Machine-learning estimates, not calculations

ML-HSE06 gives a N atom occupying an O lattice site adjacent to an As atom occupying an O lattice site in α-quartz silica (remark: shallow levels aren't counted) a (0/−) acceptor level above the valence band of 5.18 eV. ML-predicted HSE06 gives a P atom occupying an O lattice site adjacent to a Ca atom occupying a Hf lattice site in polar orthorhombic hafnium oxide (Pca2_1) (remark: shallow levels aren't counted) a (3+/+) transition level above the valence band of 2.45 eV. estimated HSE06 gives a Si atom occupying an O lattice site adjacent to a Na atom occupying a Ga lattice site in beta-gallium oxide (remark: shallow levels aren't counted) a (2+/0) transition level above the valence band of 2.94 eV. surrogate HSE06 predicts that an In atom occupying a C lattice site adjacent to a Cl atom occupying a C lattice site in 4H-silicon carbide (P6_3mc) (remark: shallow levels aren't counted) has a (0/−) acceptor level above the valence band of 2.86 eV. ML-estimated HSE06 gives a Sn atom occupying an Al lattice site adjacent to a C atom occupying an O lattice site in α-alumina (R-3c) (remark: shallow levels aren't counted) a (−/3−) transition level above the valence band of 7.14 eV. surrogate HSE06 predicts that interstitial Cl adjacent to a Ga atom occupying an Al lattice site in aluminum nitride (AlN) (remark: shallow levels aren't counted) has a (0/−) acceptor level above the valence band of 3.21 eV.